compound  symmetry  functional  r²SCAN orientation-averaged coefficient of linear thermal expansion at 300 K [10⁻⁶/K]
RbBa3VGa3O10  Pnnm  ML-r2SCAN, quasi-harmonic to first order  12.3